Estimates for ideal, clean interfaces

| Crystal | Theory | Remark | Interfacial work of separation [J m-2] |
|---|---|---|---|
| cubic dysprosium dihydride (111) on an orthorhombic Fe3Al2Si4 (010) substrate | ML-estimated r²SCAN+rVV10 | - | 2.11 |
| cubic calcium sulfide (100) on a rhombohedral indium monoselenide (0001) substrate | ML-estimated r²SCAN+rVV10 | - | 0.26 |
| P-6m2 LiPd(10-10) on Fm-3m SrO(100) | ML-estimated r²SCAN+rVV10 | this method failed a lab check: work of separation | 1.02 |
| tetragonal tantalum dioxide (100) on a tetragonal copper gallium diselenide (103) substrate | ML-estimated r²SCAN+rVV10 | this method failed a lab check: work of separation | 0.82 |